Predictions of a model fitted to DFT for materials that may not exist (not first-principles results).

Ti₃Mn₂V₃Ni₂N₁₀ (#160)
functional: ML-r²SCAN
mean atomic volume: 9.36 Å3/atom